Neural-network predictions for known or invented materials (not first-principles results).

Q: What does ML-RPBE give for the (111) surface of Rh2AuSn4 (C2/m)?
A: The adsorption energy of atomic hydrogen at the GGA-RPBE level is 0.04 eV.

Task: estimate the ML-r2SCAN result for a (111)-oriented AgYHfS$_4$ surface (P2/m).
Answer: r2SCAN-calculated oxygen adsorption energy ΔE_O 0.95 eV

Q: What does ML-BEEF-vdW, on RPBE's structures give for a (01$\bar{1}$5)-oriented Y$_2$Cu$_{17}$ surface (R$\bar{3}$m)?
A: The BEEF-vdW adsorption energy of OH is -1.39 eV.

Task: estimate the ML model of the study of adsorption in HSE06+D4 (starting from r2SCAN's structures) result for a (103)-oriented CaCo$_2$Ge$_2$ surface (P4/nmm).
Answer: E$_{ads}$(H) from HSE06+D4 -0.72 eV